Task: estimate the ML-r2SCAN+rVV10 result for C12H14CaN8 (P21/c).
Answer: elastic tensor component C66 7.9 GPa

Q: What does ML-r2SCAN give for La3Rh4Si (No. 123)?
A: The atomization energy per atom is 5.56 eV/atom.

Q: What does ML-r2SCAN give for Sc3Ti2V (No. 123)?
A: The θCW is -518 K.

Q: What does ML-r2SCAN give for ErPdSb (P63mc)?
A: The interband imaginary permittivity ε″ at 1.5 eV is 11.4.

Q: What does ML-r2SCAN give for LuTaO4 (C2/m) (at 300 K)?
A: The constant-volume heat capacity is 2.24 MJ/(m³ K).

Task: estimate the ML-r2SCAN result for AlIn12Ga3As16 (C2/c) (at 300 K).
Answer: constant-volume heat capacity 1.46 MJ/(m³ K)

Task: estimate the ML-r2SCAN+rVV10 result for melt-quenched amorphous Ga0.35Ge0.24Si0.22Te0.19Ox (remark: a learned potential made the glass).
Answer: mean nearest-neighbour bond distance 1.806 angstrom

Task: estimate the ML-r2SCAN result for melt-quenched amorphous Co–Fe–Zr–B (25 at.% Co, 15 at.% Fe, 13 at.% Zr and 47 at.% B) (remark: a learned potential made the glass).
Answer: ⟨CN⟩ 11.0

Q: What does ML-r2SCAN give for Ca2Ga2In (No. 127)?
A: The square root of the mean-square Fermi velocity is 6.47 ×10⁵ m/s.

Q: What does ML-r2SCAN+rVV10 shifted to the HSE06 gap give for MgH22C16N2O9 (No. 2)?
A: The birefringence at 589 nm is 0.44.

Q: What does ML-r2SCAN give for Ti4Ir3Al (Im-3m)?
A: The μ0M is 0.138 T.

Q: What does ML-r2SCAN give for TaZn2 (No. 62)?
A: The absorption cross section per unit volume of a small sphere in water from 400 to 700 nm is 13.6 μm²/μm³.

Q: What does ML-r2SCAN give for CoPtZr4 (No. 97)?
A: The P(EF) is -3 %.

Task: estimate the ML-r2SCAN result for Rh3SiTm (No. 221).
Answer: real permittivity ε′ at 633 nm 8.3

Q: What does ML-r2SCAN + spin-orbit coupling give for ordered Ba0.5Ca0.5TiO3 (No. 25)?
A: The conduction band spin splitting parameter αc is 0.0781 eV Å.

Q: What does ML-r2SCAN with HSE06 band edges give for Ge_{As} in AsCuSr (No. 194) (at the chemical potential limit most favorable to the defect) (remark: further charges may be stable)?
A: The defect formation energy of the 0 charge state for EF at the valence band edge is 0.10 eV.